According to ML-r2SCAN+U, rhombohedral AgV(SeH4)2 in R-3, no. 148 has an estimated bandgap volume deformation potential αV of 0.7 eV. According to ML-r²SCAN, trigonal Ag6Si2O7 in P-3, no. 147 has an estimated bandgap volume deformation potential αV of 0.1 eV.